Estimates, from a fitted model

For each compound: ML-estimated lattice constant a [Å]; ML-estimated bulk modulus [GPa]; ML-estimated volume per atom [Å³/atom]; ML-estimated Debye characteristic temperature [kelvins]; ML-estimated fusion temperature [K]
tetragonal FeKSb [P4/nmm]: 4.42 30 27.3 208 1100
Fe0.6Mg0.38Mn0.02Si0.06Ge0.94O3 [R-3c]: 6.4 140 11.18 528 1500
As7Zr2Pt12 [P-6]: 8.8 180 16.25 207 1400
tetragonal Eu0.99Sr0.01Cu1.82Sb2 [P4/nmm]: 4.52 59 22.1 211 1200
cubic Au0.1Sr0.9 [Im-3m]: 10.3 15 50.2 135 990
hexagonal K3NO6Sr2 [P-62m]: 7.2 48 16.46 322 1200
Ce0.46La0.54Ir9Ge4 [I4/mcm]: 8.2 230 15.73 264 1900
AgSiGeFErTe5 [Fm-3m]: 9.9 32 27.5 165 990
hexagonal As7Ho2Ni12 [P-6]: 9.5 150 13.66 337 1400
cubic Cl6EuNaRb2 [Fm-3m]: 10.9 21 30.2 184 980
ZnCo2P2 [I4/mmm]: 3.67 140 12.76 411 1300
hexagonal ClLiNa6O7 [P63mc]: 8.1 43 12.69 434 900
cubic Ni0.382Fe2.4776Zn0.1304O4 [Fd-3m]: 8.3 190 10.40 548 1700
cubic Ta0.92Ti0.08OsSb [F-43m]: 6.31 190 19.27 275 2200
tetragonal Fe2Si2Tm [I4/mmm]: 3.88 140 14.92 412 1800
cubic Hf0.56Nb0.44Ni2Au [Fm-3m]: 5.91 190 14.15 274 1700
cubic GaGd3O [Pm-3m]: 4.69 80 21.7 260 1800
NaNiPS4 [I4/mcm]: 7.2 25 21.0 255 1000
cubic GaSiTb3 [Pm-3m]: 5.40 70 25.0 291 1700
tetragonal EuMn6O12Si [I41/acd]: 10.2 170 10.71 501 1700
cubic AlNiTi2 [Pm-3m]: 4.18 130 15.06 439 1600
cubic CuIn2Se4 [Fd-3m]: 9.0 56 24.6 193 1100
cubic Al3Sc0.77Y0.23 [Pm-3m]: 4.14 90 17.91 549 1600
cubic AgGdPt4 [F-43m]: 7.1 190 17.40 244 1900